# Neural-network predictions for possibly hypothetical materials

compound, symmetry, system, functional, remark, result
wakefieldite (YVO4), -, -, ML-r2SCANh, -, high-frequency relative permittivity 3.80
(331)-oriented PSn2NbO8 surface, Cmmm, from the bulk band edges, ML-r2SCAN+U, -, E_vac − E_VBM 6.30 eV
(001)-oriented Rb2BiSc5Te10 surface, C2/m, -, ML-DFT (r2SCAN), -, surface energy per unit area 0.25 J/m^2
crystalline HfWC2 in contact with a-HfSiO4, -, -, ML-DFT (r2SCAN), a learned potential made the glass; this method failed a lab check, "Φ_m,eff 4.25 eV"
CuCr4Zn5, P4/mmm, -, ML-DFT (r2SCAN), -, modulus of rigidity (G) 58 GPa
(010)-oriented Cs4Al2PbSc surface, Pmmn, -, ML-DFT (r2SCAN), -, surface energy per unit area 0.10 J/m^2
ZnInAl4As5Se, Pmc21, -, ML-DFT (r2SCAN), -, predicted band gap E_g 1.81 eV
Rb4RhTeCl12, P4/mmm, -, ML-r2SCAN+rVV10, -, predicted band gap E_g 0.00 eV
ZrMo2 on top of AlGaN2(10-10), -, -, ML-DFT (r2SCAN), -, specific interface energy γ_i 0.49 J/m^2
Cu5ZnAl2, Pma2, -, ML-DFT (r2SCAN), -, plasma frequency 8.01 eV
Y5Ti2O12, C2/m, "neutral Ti vacancy, Ti-rich", ML-DFT (r2SCAN), -, formation energy 13.31 eV
amorphous 67.4SiO2-29SrO-3.6La2O3 (mol%), -, -, ML-r2SCAN with HSE06's shift, a learned potential made the glass; this method failed a lab check, predicted band gap energy by the Tauc method 6.46 eV